A fitted model's guesses for real and hypothetical materials (not calculations):

When SrPbCdO₄ (P2/m) is calculated with ML-r²SCAN, the energy of formation is -1.7 eV per atom. When interstitial Li in In₂GeSe (I-42d) is calculated with ML-HSE (remark: further charges may be stable), the transition level above valence band (+1/0) is 0.5 eV. When C₄H₅CdI₃O₆ (P2₁/c) is calculated with ML-HSE, the estimated band gap is 3.4 eV. We ran ML-HSE on amorphous Mg38Si31Sc31 oxynitride with 31% N (remark: a learned potential made the glass) and found that its estimated gap with tail states is 4.0 eV. When AlZn2Cu7Pt2O12 (Imma) is calculated with ML-r2SCAN+U, the energy of formation is -1.1 eV per atom. When Sr₄SiS₂ (Pnma) is calculated with ML-r²SCAN, the energy of formation is -1.5 eV per atom. When Cs₆Na₁₂U₃Nb₂Se₂₀ (C2/m) is calculated with ML-r2SCAN+rVV10, the mean electron mass is 12 electron masses. We ran ML-HSE06 + SOC on the GaSb/In₀.₃₇₅Al₀.₆₂₅As heterojunction on InAs(001) (remark: this method failed a lab check) and found that its hole barrier from the first layer into the second is 0.7 eV. When ordered Ba₀.₅Sr₀.₅MnSe₂ (P2/m) is calculated with ML-r2SCAN+rVV10, the mean electron mass is 0.6 electron masses. We ran ML-r2SCAN with HSE06's shift on a-Zr₀.₅₁Lu₀.₁₉Ti₀.₁₇Si₀.₁₃O₁.₉₀₅ (remark: a learned potential made the glass; this method failed a lab check) and found that its estimated Tauc gap is 4.5 eV. We ran ML-HSE on WTiO₅ (C2/c) and found that its estimated band gap is 3.3 eV. When a (101) slab of ordered Zn₀.₂₅Hg₀.₂₅Cd₀.₅Te (I-42m) (from the bulk band edges) is calculated with ML-HSE, the ionization potential is 5.7 eV.